Q: What does ML-DFT-r2SCAN give for the (11-26) surface of MnTiO3 (R-3)?
A: The ionization potential is 5.23 eV.

Task: estimate the ML-DFT-r2SCAN result for the tetragonal GaSiTaO6 (110) surface (P-421m, #113).
Answer: ionization potential 8.01 eV

Task: estimate the ML-r2SCAN+rVV10 result for the (100) surface plane of monoclinic TlSbTe2 (thallium antimony telluride) (P21, #4).
Answer: ionization potential 4.73 eV

Q: What does ML-r2SCAN+rVV10 give for the tetragonal NaKTe (001) surface (P4/nmm, #129)?
A: The ionization potential is 3.73 eV.

Task: estimate the ML-r2SCAN+U result for the (001) surface of CaCd3Fe8O16 (I-42d).
Answer: ionization potential 5.31 eV

Task: estimate the ML-DFT-r2SCAN result for the (110) surface of K2AgIn2BiTe6 (I-42d).
Answer: ionization potential 4.82 eV

Q: What does ML-r2SCAN+rVV10 give for the orthorhombic Sc2WN4 (010) surface (Fmm2, #42)?
A: The ionization potential is 4.92 eV.

Q: What does ML-DFT-r2SCAN give for the orthorhombic Cs2CaO2 (110) surface (Ibam, #72)?
A: The ionization potential is 1.92 eV.

Q: What does ML-DFT-r2SCAN give for the monoclinic Sr6TiSiPbO11 (10-1) surface (P21, #4)?
A: The ionization potential is 3.87 eV.

Q: What does ML-DFT-r2SCAN give for the hexagonal CsErO2 (10-10) surface (P63/mmc, #194) (remark: 4f levels left out)?
A: The ionization potential is 3.16 eV.

Q: What does ML-r2SCAN+rVV10 give for the tetragonal InAl3P4 (102) surface (I-42m, #121)?
A: The ionization potential is 5.89 eV.

Q: What does ML-DFT-r2SCAN give for the tetragonal Hf4CN4 (001) surface (I4/m, #87)?
A: The ionization potential is 4.09 eV.

Task: estimate the ML-DFT-r2SCAN result for the tetragonal TlNiGeTe3 (100) surface (P4212, #90).
Answer: ionization potential 4.77 eV

Q: What does ML-DFT-r2SCAN give for the (101) surface of Cd2SiS4 (I-42m)?
A: The ionization potential is 6.65 eV.

Task: estimate the ML-DFT-r2SCAN result for the (110) surface of MgCl2 (P42/mnm).
Answer: ionization potential 8.17 eV

Task: estimate the ML-r2SCAN+rVV10 result for the monoclinic Rb2Li2HfSe4 (112) surface (C2/m, #12).
Answer: ionization potential 4.65 eV

Task: estimate the ML-r2SCAN+rVV10 result for the monoclinic P2Te2S (310) surface (C2/m, #12).
Answer: ionization potential 5.02 eV

Q: What does ML-DFT-r2SCAN give for the orthorhombic CdZnSeAs (001) surface (P212121, #19)?
A: The ionization potential is 5.16 eV.

Q: What does ML-r2SCAN+rVV10 give for the monoclinic CsNaMnAs2O6 (10-1) surface (P21, #4)?
A: The ionization potential is 4.19 eV.

Q: What does ML-DFT-r2SCAN give for the orthorhombic GeOS (010) surface (Pca21, #29)?
A: The ionization potential is 7.41 eV.

Task: estimate the ML-r2SCAN+rVV10 result for the (100) surface plane of orthorhombic CsVO3 (cesium metavanadate) (Pnma, #62).
Answer: ionization potential 6.03 eV

Q: What does ML-r2SCAN+rVV10 give for the hexagonal InGaS2 (10-12) surface (P63mc, #186)?
A: The ionization potential is 5.80 eV.

Q: What does ML-DFT-r2SCAN give for the monoclinic Li2MgGe2O6 (010) surface (C2/c, #15)?
A: The ionization potential is 7.06 eV.

Q: What does ML-r2SCAN+U give for the triclinic RaCd2(PO4)2 (01-1) surface (P-1, #2)?
A: The ionization potential is 6.59 eV.